compound, method, remark, n-type barrier height [eV]
I4/mmm WSi2(001) on R-3m Ge4As2Te7(0001), ML-r²SCAN+rVV10 with HSE06 band edges, this method failed a lab check, 0.1
Rh(100) (Fm-3m) on 6H SiC(10-10), ML-r²SCAN+rVV10 with HSE06 band edges, this method failed a lab check, 1.7
V3B4(112) (Immm) on NaBr(100) (Fm-3m), ML-r²SCAN+rVV10 with HSE06 band edges, this method failed a lab check, 1.9
Pd(110) (Fm-3m) on CaSO4(010) (Cmcm), ML-r²SCAN+rVV10 with HSE06 band edges, this method failed a lab check, 4.2
TiIr3(110) (Pm-3m) on BaMgF4(010) (Cmc2_1), ML-r²SCAN+rVV10 with HSE06 band edges, this method failed a lab check, 2.5
Pd(111) (Fm-3m) on CaSnO3(0001) (R-3), ML-r²SCAN+rVV10 with HSE06 band edges, this method failed a lab check, 1.9
Ir3Si4(100) (Pnma) on CrN(100) (Fm-3m), ML-r²SCAN+rVV10 with HSE06 band edges, this method failed a lab check, 0.4
RuB2(100) (Pmmn) on Sm2O2Te(101) (I4/mmm), ML-r²SCAN+rVV10 with HSE06 band edges, this method failed a lab check; 4f levels left out, 1.3
TiSi2(001) (Fddd) on Pr2O3(0001) (P-3m1), ML-r²SCAN+rVV10 with HSE06 band edges, this method failed a lab check; 4f levels left out, 1.5
FeCo(110) (Pm-3m) on MgPdF6(21-3-2) (R-3), ML-r²SCAN+rVV10 with HSE06 band edges, this method failed a lab check, 1.0
"P-6m2 MoP(0001) on C2/c GdNbO4(22-1), fit 3", ML-r²SCAN+rVV10 with HSE06 band edges, this method failed a lab check; 4f levels left out, 1.3
Pnma Ru2Si(010) on Cc Cu2SiSe3(010), ML-r²SCAN+rVV10 with HSE06 band edges, this method failed a lab check, 0.6
P42/mnm IrO2(110) on P3121 GaPO4(0001), ML-r²SCAN+rVV10 with HSE06 band edges, this method failed a lab check, 3.6
Im-3m Cr(100) on P-6m2 GaSe(0001), ML-r²SCAN+rVV10 with HSE06 band edges, this method failed a lab check, 0.9
Pm-3m VTc(100) on C2/m In2Si2O7(110), ML-r²SCAN+rVV10 with HSE06 band edges, this method failed a lab check, 0.4
V2GaC(0001) (P6_3/mmc) on ZrO2(100) (Pca2_1), ML-r²SCAN+rVV10 with HSE06 band edges, this method failed a lab check, 1.1
Zr(0001) (P6_3/mmc) on SnO2(101) (P4_2/mnm), ML-r²SCAN+rVV10 with HSE06 band edges, this method failed a lab check, -0.4
TiSe(10-10) (P6_3/mmc) on InGaO3(0001) (P6_3/mmc), ML-r²SCAN+rVV10 with HSE06 band edges, this method failed a lab check, -0.4
VIr3(100) (Pm-3m) on In4Te3(010) (Pnnm), ML-r²SCAN+rVV10 with HSE06 band edges, this method failed a lab check, 0.2
P63/mmc Pr(0001) on P63/mmc GaS(0001), ML-r²SCAN+rVV10 with HSE06 band edges, this method failed a lab check; 4f levels left out, 1.1
Fm-3m Co2MnGa(100) on Fm-3m BaTe(100), ML-r²SCAN+rVV10 with HSE06 band edges, this method failed a lab check, 0.3
Fm-3m Cu(100) on P-3m1 Mg3Nb6O11(01-12), ML-r²SCAN+rVV10 with HSE06 band edges, this method failed a lab check, 0.5
Ti9Se2(010) (Pbam) on OsAl2(001) (I4/mmm), ML-r²SCAN+rVV10 with HSE06 band edges, this method failed a lab check, 0.4
ThNi2(0001) (P6/mmm) on GeO2(110) (P4_2/mnm), ML-r²SCAN+rVV10 with HSE06 band edges, this method failed a lab check, 0.1
Dy(10-10) (P6_3/mmc) on Sb2Te2Se(0001) (R-3m), ML-r²SCAN+rVV10 with HSE06 band edges, this method failed a lab check; 4f levels left out, -0.1
Mo(110) (Im-3m) on BaSrTi2O6(110) (I4mm) [perovskite (100)], ML-r²SCAN+rVV10 with HSE06 band edges, this method failed a lab check, 0.2
Ac(110) (Fm-3m) on RbI(100) (Fm-3m), ML-r²SCAN+rVV10 with HSE06 band edges, this method failed a lab check, 0.5
TmMg(111) (Pm-3m) on AlP(110) (F-43m), ML-r²SCAN+rVV10 with HSE06 band edges, this method failed a lab check; 4f levels left out, 0.5
Hf(10-10) (P6_3/mmc) on GdVO4(110) (I4_1/amd), ML-r²SCAN+rVV10 with HSE06 band edges, this method failed a lab check; 4f levels left out, 0.4
PtTe(0001) (R-3m) on Sb2Te3(0001) (R-3m), ML-r²SCAN+rVV10 with HSE06 band edges, this method failed a lab check, 0.0
Pd7Se4(100) (P2_12_12) on Ag2MgSnSe4(103) (I-42m), ML-r²SCAN+rVV10 with HSE06 band edges, this method failed a lab check, 0.3
Ni3B(011) (Pnma) on ZnFe2O4(110) (Fd-3m), ML-r²SCAN+rVV10 with HSE06 band edges, this method failed a lab check, 1.1